# A fitted model's guesses for possibly hypothetical materials (not first-principles results)

ML-r²SCAN with HSE06 band edges predicts that Cr on Zn's site in AgZn2AlS4 (space group I-42m) (in the growth that favours it most) (remark: further charges may be stable) has a formation energy in the -1 charge state with the Fermi level at the valence band maximum of 3.59 eV.

ML-r²SCAN+rVV10 predicts that amorphous As0.06Te0.56Se0.38 (remark: a learned potential made the glass) has a mean coordination number of 2.2.

ML-r²SCAN, of the electrons alone, at long wavelengths predicts that O6 Sn1 Ti2 (space group Pnnm) has a real part of the refractive index of 2.36.

ML-r2SCAN predicts that Ir2 Sm1 (space group Fd-3m) has an unscreened intraband plasma energy of 2.57 eV.

ML-r2SCAN gives K1 O8 Ta3 (space group P21/c) a predicted minimum vertical band gap in the presence of SOC of 4.07 eV.

ML-r2SCAN gives LaTi3VGa20Ni6 (space group Fd-3m) (remark: probably metallic, and in good metals electrons carry most of the heat) a theoretical minimum κ_L of 1.02 W/mK.

ML-r2SCAN predicts that Au2 In3 La3 Mn1 (space group P-62m) has a visible light transmittance of a 10 nm film of 25.9 %.

ML-r²SCAN shifted to the HSE06 gap gives In1 K3 O18 Pa6 (space group P-1) a 589 nm birefringence of 0.035.

ML-r2SCAN predicts that ZrTaCAu (space group P-3m1) has a bulk modulus B of 191 GPa.

ML-r²SCAN+rVV10 with HSE06 band edges predicts that a Co(0001) (P63/mmc) contact to ZnSiN2(100) (Pna21) (remark: this method failed a lab check) has a p-SBH of 2.50 eV.

ML-r2SCAN gives Co2 Fe5 Si7 Tm2 (space group P4/mmm) a visible light transmittance of a 10 nm film of 28.0 %.

ML-r2SCAN gives Au3 Pb5 (space group Cmcm) an Im ε_inter at ħω = 1.25 eV of 49.1.

ML-r2SCAN gives H23 K15 Na4 Zn2 (space group Pnnm) a cell volume per atom of 18.8 Å3/atom.

ML-r2SCAN predicts that La8 Pd2 Sn1 (space group C2/m) has a cohesion energy calculated with SO coupling of 4.29 eV per atom.

ML-r²SCAN+rVV10 gives PrPt2(111) (Fd-3m) on top of Y2BiO2(001) (I4/mmm) a shortest interatomic distance across the interface of 2.80 angstrom.

ML-r2SCAN predicts that Au2 Ga3 Pt1 (space group Fmmm) has an Im ε_inter at ħω = 3 eV of 11.3.